Surrogate-model predictions

4H-carborundum (space group P6_3mc), F–vacancy complex (F_Si–V_C) | estimated HSE06 hybrid DFT | binding energy of the complex for neutral pair from neutral constituents (positive means attraction) 3.78 eV
β-gallia, C hopping between interstitial positions, charge state -2 | surrogate r2SCAN meta-GGA | migration barrier 1.58 eV
aluminium nitride, P–S complex (P_N–S_N) | ML-predicted HSE06 hybrid DFT | binding energy of the complex for P_N^0 + S_N^0 → (P_N-S_N)^0 (positive means attraction) 0.03 eV
2H-tungsten disulphide, Be–Cr complex (Be_W–Cr_i) | ML-estimated HSE06 hybrid DFT (remark: shallow levels aren't counted) | trap level Et − Ev (1−/2−) 1.44 eV
ferroelectric orthorhombic hafnium dioxide, Ag–Ti complex (Ag_Hf–Ti_Hf) | ML-predicted HSE06 hybrid DFT (remark: shallow levels aren't counted) | trap level Et − Ev (1−/2−) 1.65 eV
ordered Hf0.5Zr0.5O2 (space group Pc), C–Sr complex (C_Zr–Sr_Hf), chemically ordered alloy | surrogate HSE06 hybrid DFT (remark: shallow levels aren't counted) | trap level Et − Ev (4−/6−) 5.25 eV
gallium(III) nitride, C–Sr complex (C_Ga–Sr_Ga) | ML-estimated HSE06 hybrid DFT | binding energy of the complex for C_Ga^1+ + Sr_Ga^1+ → (C_Ga-Sr_Ga)^2+ (positive means attraction) 1.38 eV
calcium difluoride (space group Fm-3m), N–Zn complex (N_F–Zn_Ca) | ML-estimated HSE06 hybrid DFT | binding energy of the complex for N_F^3+ + Zn_Ca^0 → (N_F-Zn_Ca)^3+ (positive means attraction) 1.35 eV
tetragonal strontium titanium oxide (space group I4/mcm), C–I complex (C_O–I_O) | estimated HSE06 hybrid DFT | binding energy of the complex for C_O^2- + I_O^1+ → (C_O-I_O)^1- (positive means attraction) 0.2 eV
β-trisilicon tetranitride (space group P6_3/m), Sn–Zr complex (Sn_Si–Zr_Si) | ML-HSE06 hybrid DFT | binding energy of the complex for Sn_Si^0 + Zr_Si^0 → (Sn_Si-Zr_Si)^0 (positive means attraction) -0.09 eV
A-lanthanum(III) oxide, P–vacancy complex (P_O–V_O) | estimated HSE06 hybrid DFT (remark: shallow levels aren't counted) | donor ionization energy (1+/0) 1.19 eV
2H-molybdenum(IV) sulfide (space group P6_3/mmc), Hf–vacancy complex (Hf_Mo–V_S) | estimated HSE06 hybrid DFT (remark: shallow levels aren't counted) | acceptor ionization energy (0/1−) 0.11 eV
bixbyite In2O3 (space group Ia-3), C on O's site next to La on In's site | ML-estimated HSE06 hybrid DFT | binding energy of the complex for neutral pair from neutral constituents (positive means attraction) 0.05 eV
wurtzite ZnO (space group P63mc), Ag on Zn's site next to interstitial Ni | ML-HSE06 hybrid DFT | binding energy of the complex for Fermi level in the middle of the gap (positive means attraction) 1.18 eV
rhombohedral lanthanum aluminum oxide, As hopping between interstitial positions, charge state +3 | estimated r2SCAN meta-GGA | migration barrier 1.98 eV
α-quartz SiO2 (space group P3221), F on O's site next to interstitial Fe | estimated HSE06 hybrid DFT | binding energy of the complex for F_O^1+ + Fe_i^1+ → (F_O-Fe_i)^2+ (positive means attraction) -1.11 eV
zinc-blende ZnS, Ti hopping between interstitial positions, charge state +2 | ML-predicted HSE06 hybrid DFT | migration barrier 1.26 eV
indium(III) phosphide, C–S complex (C_In–S_P) | ML-HSE06 hybrid DFT | binding energy of the complex for neutral pair from neutral constituents (positive means attraction) 1.22 eV
θ-aluminium oxide, La–vacancy complex (La_Al–V_O) | ML-predicted HSE06 hybrid DFT | binding energy of the complex for Fermi level in the middle of the gap (positive means attraction) 1.79 eV
diamond cubic Si (space group Fd-3m), Mg on Si's site next to interstitial Mn | estimated HSE06 hybrid DFT (remark: shallow levels aren't counted) | acceptor ionization energy (0/1−) 1.11 eV
Cu (space group Fm-3m), Zn migration by the vacancy mechanism, fcc, on Cu's site, paired with a vacancy of Cu | ML-r2SCAN meta-GGA | migration barrier 0.81 eV
cubic yttrium(III) oxide, Be–Se complex (Be_Y–Se_O) | ML-estimated HSE06 hybrid DFT | binding energy of the complex for Be_Y^2+ + Se_O^2+ → (Be_Y-Se_O)^4+ (positive means attraction) 2.73 eV
monoclinic zirconium oxide (space group P2_1/c), Mg–vacancy complex (Mg_Zr–V_Zr) | ML-estimated HSE06 hybrid DFT (remark: shallow levels aren't counted) | trap level Et − Ev (4−/6−) 2.62 eV
ZnTe (space group F-43m), B on Zn's site next to Mg on Zn's site | ML-predicted HSE06 hybrid DFT | binding energy of the complex for B_Zn^1- + Mg_Zn^0 → (B_Zn-Mg_Zn)^1- (positive means attraction) 0.14 eV
zinc-blende GaAs (space group F-43m), interstitial Co next to interstitial Fe | surrogate HSE06 hybrid DFT | binding energy of the complex for Co_i^1+ + Fe_i^0 → (Co_i-Fe_i)^1+ (positive means attraction) 0.21 eV
rock-salt zirconium mononitride, vacancy-assisted diffusion of substitutional Mg on Zr sites | ML-predicted r2SCAN meta-GGA | migration barrier 3.66 eV
cubic Sc2O3 (space group Ia-3), As on Sc's site next to C on O's site | ML-predicted HSE06 hybrid DFT (remark: shallow levels aren't counted) | trap level Et − Ev (8+/6+) 1.06 eV
gallium(III) phosphide, S–Mn complex (S_P–Mn_i) | ML-HSE06 hybrid DFT (remark: shallow levels aren't counted) | trap level Et − Ev (1+/0) 1.74 eV
argutite (germanium oxide), Be–Cu complex (Be_i–Cu_i) | ML-predicted HSE06 hybrid DFT | binding energy of the complex for Fermi level at the conduction band minimum (positive means attraction) 1.09 eV
zirconium orthosilicate (space group I4_1/amd), Al–Lu complex (Al_Zr–Lu_Zr) | surrogate HSE06 hybrid DFT | binding energy of the complex for Al_Zr^1- + Lu_Zr^1- → (Al_Zr-Lu_Zr)^2- (positive means attraction) -0.19 eV
h-BN (space group P63/mmc), Sr on B's site next to interstitial Mn | ML-estimated HSE06 hybrid DFT | binding energy of the complex for Sr_B^1- + Mn_i^0 → (Sr_B-Mn_i)^1- (positive means attraction) 2.38 eV
zinc-blende Si0.5Ge0.5, Fe–H complex (Fe_i–H_i), chemically ordered alloy | estimated HSE06 hybrid DFT (remark: shallow levels aren't counted) | acceptor ionization energy (0/1−) 1.04 eV